Task: estimate the ML-r²SCAN+U and HSE06 result for ZnTiSb₂O₆ (space group Pm, #6).
Answer: electronic permittivity 4.6

Task: estimate the ML-r²SCAN result for the a-SiO₂/crystalline Ag₃AuN₄ interface (remark: a learned potential made the glass).
Answer: unrelaxed work of separation 0.6 J/m²

Task: estimate the ML-r²SCAN+rVV10 result for ZnSb2F8 (space group C2/m).
Answer: hole mass 2.6 m_e

Q: What does ML-r²SCAN+U give for Rb13Fe17O32 (space group P1)?
A: The estimated band gap is 2.1 eV.

Task: estimate the ML-r²SCAN+U result for MnTa2O6 (space group P42/mnm) (at 300 K).
Answer: isotopically pure lattice thermal conductivity 6 W/(m K)

Task: estimate the ML-HSE06 result for AgBi2InTe5 (space group Cmc21).
Answer: estimated band gap 0.9 eV

Q: What does ML-r²SCAN with HSE06's shift give for amorphous Si60B34Al6 oxynitride with 23% N (remark: a learned potential made the glass; this method failed a lab check)?
A: The estimated Tauc gap is 5.7 eV.

Q: What does ML-r²SCAN give for the Si(001)/Zr₃Au interface, with Au segregated at the interface?
A: The interface energy is -0.4 J/m².

Task: estimate the ML-r²SCAN result for Pd₅CuZn₆ (space group Cmmm, #65).
Answer: estimated band gap 0.0 eV

Q: What does ML-r²SCAN give for HoSc3Co3SiN4 (space group P-4)?
A: The resistivity at 300 K is 51 μΩ cm.

Task: estimate the ML-r²SCAN+rVV10 result for the Mg₃CdSb₄(101̄) surface (space group P2₁, #4).
Answer: surface energy 0.5 J/m²

Task: estimate the ML-r²SCAN+rVV10 result for a bilayer of LuOCl (remark: this method failed a lab check).
Answer: work of separation 0.29 J/m²